formula  symmetry  case  method  remark  result
CuTeSe(10-11) slab  P3m1  -  ML-r2SCAN meta-GGA  -  work function Φ 4.96 eV
OsRu<sub>2</sub>(101) slab  Immm  -  an ML model of the study of adsorption in HSE06 (starting from r2SCAN's structures)  -  OH adsorption energy (HSE06) -0.30 eV
bilayer Ni(OH)<sub>2</sub>  -  -  ML-r2SCAN+rVV10  this method failed a lab check  energy per unit area required to separate the layers 0.643 J/m2
cubic CoGa (110)/SiO<sub>2</sub> (100) [P4<sub>1</sub>2<sub>1</sub>2], fit 4  -  -  ML-r2SCAN+rVV10 with HSE06 band edges  this method failed a lab check  barrier height Φ<sub>Bn</sub> 3.72 eV
AcSc<sub>3</sub>O<sub>6</sub>  Ia-3  Ge<sub>Ac</sub>  an ML model of the study of a defect (r2SCAN, against HSE06's band edges)  further charges may be stable  defect formation energy (DFE) with E<sub>F</sub> at the center of the band gap, under defect-favoring growth conditions 0.75 eV
BeFe<sub>2</sub>Se<sub>4</sub>  I-4  -  ML-r2SCAN meta-GGA  -  ε<sub>elec</sub> from r2SCAN 9.4
Tl2SrH2F8  P21/c  -  ML-r2SCAN+U and HSE06  -  optical permittivity ε<sub>opt</sub> 2.48
R-3c Al2O3(0001) on P-3m1 CaMg2Sb2(0001)  -  -  ML-r2SCAN+rVV10 with HSE06 band edges  -  VBO (Al<sub>2</sub>O<sub>3</sub> − CaMg<sub>2</sub>Sb<sub>2</sub>) -4.71 eV